Properties predicted by machine learning

| Compound | Symmetry | Case | Method | Remark | Result |
|---|---|---|---|---|---|
| HgAlSbSe | R3m | C on Sb's site, in the growth that favours it most | ML-r2SCAN with HSE06 band edges | further charges may be stable | formation energy with Fermi level at valence band top (charge -1) 3.42 eV |
| orthorhombic CoH2OZn8 | Cmcm, orthorhombic | - | ML-r2SCAN | - | size of the spin polarisation at Fermi level 0.6 % |
| SrY5Al3 | P4/n | - | ML-r2SCAN | - | rms Fermi velocity 2.17 ×10⁵ m/s |
| monoclinic Au6Cu2Ni | C2/m, monoclinic | - | ML-r2SCAN | - | mean interband ε2 from 800 to 2500 nm 34.6 |
| triclinic Ag5Ca10La5S8Te12 | P1, triclinic | - | ML-r2SCAN+rVV10 | - | distance to the next conduction band 0.15 eV |
| orthorhombic MnO4Sb | Pnc2, orthorhombic | - | ML-r2SCAN+U | - | hole mass (along c) 2.10 m_e |
| tetragonal As4CaPd4Rb | P4/mmm, tetragonal | - | ML-r2SCAN | - | resistivity times mean free path along best axis 14.1 ×10⁻¹⁶ Ω m² |
| monoclinic GdNbO4 (010) contacted by orthorhombic TiSi (001) | - | - | ML-r2SCAN+rVV10 with HSE06 band edges | this method failed a lab check; 4f levels left out | hole barrier 4.55 eV |
| orthorhombic O7Sc2Ti2 | Cmc2_1, orthorhombic | (1 1 0) facet, from the bulk band edges | ML-r2SCAN | - | electron affinity 3.34 eV |
| monoclinic F7MgTa | P2_1/m, monoclinic | - | ML-r2SCAN | - | vibrational free energy (298 K) 24 meV/atom |
| triclinic AsCs4H5O16S3 | P-1, triclinic | - | ML-r2SCAN | - | distance to the next valence band 0.005 eV |
| tetragonal GaOV4 | I422, tetragonal | - | ML-r2SCAN | - | sunlight absorbed by an opaque piece 42.6 % |
| NiFe2In4 | I4/mmm | - | ML-r2SCAN | - | interband ε2 (5 eV) 9.3 |
| monoclinic N31Pt9Ti3Zr33 | C2, monoclinic | - | ML-r2SCAN | probably metallic, and in good metals electrons carry most of the heat | minimum lattice thermal conductivity 1.37 W/(m K) |
| monoclinic In2O12Sc4Sr3 | C2/m, monoclinic | - | ML-r2SCAN | - | Debye temperature of the mean phonon frequency 612 K |
| tetragonal Al20Ca5Cr6W4 | P4_2/nnm, tetragonal | - | ML-r2SCAN | - | interband ε2 (0.75 eV) 33.9 |